## tetragonal La₂ZnGe₂OS₆ (P4̄2₁m, no. 113), neutral V_La defect, La-rich limit
ML-r²SCAN results
ΔEf: 9.3 eV

## triclinic C₁₄H₃₂MgN₁₀O₁₆ (P1̄, no. 2), neutral V_O defect, O-rich limit
ML-r2SCAN+rVV10 results
ΔEf: 2.5 eV

## tetragonal BaSr₁₅ (P4/mmm, no. 123), neutral V_Sr defect, Sr-rich limit
ML-r²SCAN results
ΔEf: 0.7 eV

## orthorhombic CsLa₃O₅ (Pnma, no. 62), neutral V_La defect, La-rich limit
ML-r²SCAN results
ΔEf: 11.3 eV